Tl<sub>2</sub>C<sub>2</sub>O<sub>4</sub> [P2<sub>1</sub>/c] | ML-hybrid DFT (HSE06) | ε<sub>∞</sub>: 3.70
Tm<sub>6</sub>ZrSn<sub>2</sub>O<sub>15</sub> [P-1] | ML-DFT (r2SCAN) | electronic dielectric permittivity ε<sub>el</sub> (r2SCAN meta-GGA): 4.04
SbNbO2F6 [P-1] | ML-DFT (r2SCAN) | electronic dielectric permittivity ε<sub>el</sub> (r2SCAN meta-GGA): 2.48
SrBeGeSe(BSe<sub>3</sub>)<sub>2</sub> [R3] | ML-DFT (r2SCAN) | ε<sub>∞</sub>: 6.19
Dy(OH)<sub>2</sub>F [P2<sub>1</sub>/m] | ML-r²SCANh | ε<sub>∞</sub>: 2.85
Sr3InN3 [P21/c] | ML-DFT (r2SCAN) | ε<sub>∞</sub>: 6.32
EuMg<sub>2</sub>Bi<sub>2</sub> [P-3m1] | ML-hybrid DFT (HSE06) | ε<sub>∞</sub>: 11.4
SrMg2CrN4 [Pmn21] | ML-hybrid DFT (HSE06) | ε<sub>∞</sub>: 5.19